formula, space group, case, functional, remark, result
"In₂O₃–SnO₂–SiO₂ glass (30.7 mol% In₂O₃, 54.9 mol% SnO₂, 14.4 mol% SiO₂)", -, -, ML-r2SCAN+rVV10, a learned potential made the glass, energy of formation ΔEf -1.90 eV per atom
ScCoW₆, "Pm3̄, no. 200", (100) surface plane, ML-RPBE, -, E_ads of CO (RPBE) -2.30 eV